Values estimated by a neural network for known or invented materials (not first-principles results)

* Ca3Tm2MgGe3Pt8 (#123): ML-DFT (r2SCAN) colour CIELAB (L*) 79.8
* Ba3Pt4Mg2Ga2 (P-3m1): ML-DFT (r2SCAN) colour CIELAB (L*) 77.8
* Mg2Ni2InSi (Cm): ML-DFT (r2SCAN) colour CIELAB (L*) 77.8
* Ba2LaZrSe6 (#225): ML-r²SCAN+rVV10 colour CIELAB (L*) 60.8
* Ba5Al12In2Cu8 (#148): ML-DFT (r2SCAN) colour CIELAB (L*) 80.6
* SrCa2Zn (Cmcm): ML-DFT (r2SCAN) colour CIELAB (L*) 87.7
* La2Pd2Sn (#160): ML-DFT (r2SCAN) colour CIELAB (L*) 75.1
* Ca2MgIr2In (#164): ML-DFT (r2SCAN) colour CIELAB (L*) 81.3
* Co20AlSi14 (#12): ML-DFT (r2SCAN) colour CIELAB (L*) 73.9
* Ca3Pd4Sn4 (Immm): ML-DFT (r2SCAN) colour CIELAB (L*) 77.9
* Ir2Au (#164): ML-DFT (r2SCAN) colour CIELAB (L*) 88.5
* La13ScZn4Sn2Au (#12): ML-DFT (r2SCAN) colour CIELAB (L*) 82.3
* ScTiAu4Al2 (#123): ML-DFT (r2SCAN) colour CIELAB (L*) 75.3
* CaCrCoP2 (#119): ML-DFT (r2SCAN) colour CIELAB (L*) 72.0
* Zr8CoCu6Pt (#139): ML-DFT (r2SCAN) colour CIELAB (L*) 75.8
* Sr2Zn4AsP3 (#115): ML-DFT (r2SCAN) colour CIELAB (L*) 67.8
* ScAg2Mg10 (Cm): ML-DFT (r2SCAN) colour CIELAB (L*) 88.6
* Cu7Ag3 (#160): ML-DFT (r2SCAN) colour CIELAB (L*) 86.8
* MoZn2Ir8 (#12): ML-DFT (r2SCAN) colour CIELAB (L*) 86.2
* MnRh3Sc4 (#146): ML-DFT (r2SCAN) colour CIELAB (L*) 74.2
* In4W6N9 (P-6m2): ML-r²SCAN+rVV10 colour CIELAB (L*) 70.9
* Sc4MgPdCu2 (R-3m): ML-DFT (r2SCAN) colour CIELAB (L*) 73.8
* CaGa2Tm2 (#127): ML-DFT (r2SCAN) colour CIELAB (L*) 78.5
* Hf2Sc6Ti4Pd3 (#127): ML-DFT (r2SCAN) colour CIELAB (L*) 78.6